Machine-learning estimates, not calculations

{"compound": "Pm-3m ZrRh3(111) on Pm-3m HoRh(110)", "method": "ML-estimated r2SCAN+rVV10", "work of separation W_sep [J/m²]": 3.58}
{"compound": "I4/mmm Ba4As2O(001) on Pnma Sr3SiO(010)", "method": "ML-estimated r2SCAN+rVV10", "work of separation W_sep [J/m²]": 1}
{"compound": "bcc Nb (110)/cubic YPt₃ (110) junction", "method": "ML-estimated r2SCAN+rVV10", "work of separation W_sep [J/m²]": 5.11}
{"compound": "cubic YPt₃ (110)/rhombohedral Pd₂₀Te₇ (011̄2) junction", "method": "ML-estimated r2SCAN+rVV10", "work of separation W_sep [J/m²]": 3.16}
{"compound": "orthorhombic V₂MoO₈ (010)/tetragonal RuIn₃ (101) junction", "method": "ML-estimated r2SCAN+rVV10", "work of separation W_sep [J/m²]": 1.64}
{"compound": "P6/mmm SrPd5(0001) on F-43m HfPdSn(100)", "method": "ML-estimated r2SCAN+rVV10", "remark": "this method failed a lab check: work of separation", "work of separation W_sep [J/m²]": 3.72}
{"compound": "bcc Cr (110)/rock-salt LiF (100) junction", "method": "ML-estimated r2SCAN+rVV10", "remark": "this method failed a lab check: work of separation", "work of separation W_sep [J/m²]": 0.39}
{"compound": "cubic TiN (100)/cubic ZrRh₃ (100) junction", "method": "ML-estimated r2SCAN+rVV10", "work of separation W_sep [J/m²]": 2.73}
{"compound": "fcc Al (111)/trigonal Pr₂O₂Se (011̄1) junction", "method": "ML-estimated r2SCAN+rVV10", "remark": "this method failed a lab check: work of separation", "work of separation W_sep [J/m²]": 0.94}
{"compound": "Pnma Ir2Si(010) on R-3 Mo3Te4(10-11)", "method": "ML-estimated r2SCAN+rVV10", "work of separation W_sep [J/m²]": 1.34}
{"compound": "cubic Fe (110)/tetragonal MoSi₂ (110) junction", "method": "ML-estimated r2SCAN+rVV10", "work of separation W_sep [J/m²]": 4.48}
{"compound": "AlB2-type YSi₂ (101̄1)/fcc Ag (111) junction", "method": "ML-estimated r2SCAN+rVV10", "work of separation W_sep [J/m²]": 1.69}